- CeRu₃Si₂ [P6/mmm, No. 191]: ML-r2SCAN ρλ along the most favorable axis 8.7 ×10⁻¹⁶ Ω m²
- Sn₃CrNi₁₂ [P4/mmm, No. 123]: ML-r2SCAN ρλ along the most favorable axis 19.5 ×10⁻¹⁶ Ω m²
- Sr₃Cu₂Pd₄ [C2/m, No. 12]: ML-r2SCAN ρλ along the most favorable axis 18.7 ×10⁻¹⁶ Ω m²
- Sr₃Co₂Au₄ [C2/m, No. 12]: ML-r2SCAN ρλ along the most favorable axis 24.3 ×10⁻¹⁶ Ω m²
- Sc₁₂AgGe₃ [P4/mmm, No. 123]: ML-r2SCAN ρλ along the most favorable axis 23.3 ×10⁻¹⁶ Ω m²
- Mg₆MnCu₁₂Pt [P3m1, No. 156]: ML-r2SCAN ρλ along the most favorable axis 13.3 ×10⁻¹⁶ Ω m²
- Mg₃Ru₂PdZr₃ [P6̄2m, No. 189]: ML-r2SCAN ρλ along the most favorable axis 12.9 ×10⁻¹⁶ Ω m²
- Tl₄U₃S₁₀ [I4mm, No. 107]: ML-r2SCAN+rVV10 ρλ along the most favorable axis 151 ×10⁻¹⁶ Ω m²
- Cd₂Cu₅Ag₂AsP₅ [Pmmn, No. 59]: ML-r2SCAN+rVV10 ρλ along the most favorable axis 15.7 ×10⁻¹⁶ Ω m²
- Hf₂RhZn₃ [Pm, No. 6]: ML-r2SCAN ρλ along the most favorable axis 12.4 ×10⁻¹⁶ Ω m²
- Al₇Ga₃Cu₃P [I4̄2m, No. 121]: ML-r2SCAN ρλ along the most favorable axis 13.4 ×10⁻¹⁶ Ω m²
- Ca₂Pt₉ [P2₁/c, No. 14]: ML-r2SCAN ρλ along the most favorable axis 12.5 ×10⁻¹⁶ Ω m²
- Sr3Mg2Rh [Cmmm]: ML-r2SCAN ρλ along the most favorable axis 17.5 ×10⁻¹⁶ Ω m²
- LaNiCuAs₂ [I4̄m2, No. 119]: ML-r2SCAN ρλ along the most favorable axis 12.6 ×10⁻¹⁶ Ω m²
- Mg₃SiPd [Fmmm, No. 69]: ML-r2SCAN ρλ along the most favorable axis 12.8 ×10⁻¹⁶ Ω m²
- BaZn₂SnSi [I4mm, No. 107]: ML-r2SCAN ρλ along the most favorable axis 29.0 ×10⁻¹⁶ Ω m²
- Ba₃CaPuRu₃O₁₂ [P3m1, No. 156]: ML-r2SCAN+U ρλ along the most favorable axis 102 ×10⁻¹⁶ Ω m²
- LaAu₂Cu₃ [Cmmm, No. 65]: ML-r2SCAN ρλ along the most favorable axis 8.3 ×10⁻¹⁶ Ω m²
- SrYCu2S5 [P4/mmm]: ML-r2SCAN ρλ along the most favorable axis 20.4 ×10⁻¹⁶ Ω m²
- Mn₂PdO [R3̄m, No. 166]: ML-r2SCAN ρλ along the most favorable axis 15.8 ×10⁻¹⁶ Ω m²
- Hf₅Ru₄Ag [P4/mmm, No. 123]: ML-r2SCAN ρλ along the most favorable axis 17.5 ×10⁻¹⁶ Ω m²
- Pd₅Al₂ [C2/c, No. 15]: ML-r2SCAN ρλ along the most favorable axis 14.5 ×10⁻¹⁶ Ω m²
- BaY₂WTe₆ [P1̄, No. 2]: ML-r2SCAN ρλ along the most favorable axis 225 ×10⁻¹⁶ Ω m²
- ErCoGe [Pnma, No. 62]: ML-r2SCAN ρλ along the most favorable axis 28.9 ×10⁻¹⁶ Ω m²
- W₂Tc₅Ge₂ [I4/mmm, No. 139]: ML-r2SCAN+rVV10 ρλ along the most favorable axis 9.3 ×10⁻¹⁶ Ω m²
- Mo₂Ni₈Pt [C2/m, No. 12]: ML-r2SCAN ρλ along the most favorable axis 12.0 ×10⁻¹⁶ Ω m²
- AuZn₆Ga₁₂ [R3̄, No. 148]: ML-r2SCAN ρλ along the most favorable axis 13.9 ×10⁻¹⁶ Ω m²
- SrHo₂Ag₃ [P4/mmm, No. 123]: ML-r2SCAN ρλ along the most favorable axis 11.8 ×10⁻¹⁶ Ω m²
- La4IrCu [Cm]: ML-r2SCAN ρλ along the most favorable axis 23.7 ×10⁻¹⁶ Ω m²
- Zr₁₁Co₄Al₉ [Cmmm, No. 65]: ML-r2SCAN ρλ along the most favorable axis 17.7 ×10⁻¹⁶ Ω m²
- TaNb2Ge [P3]: ML-r2SCAN ρλ along the most favorable axis 24.3 ×10⁻¹⁶ Ω m²
- Ca₃Pd₂Hg₂ [Cmmm, No. 65]: ML-r2SCAN ρλ along the most favorable axis 14.1 ×10⁻¹⁶ Ω m²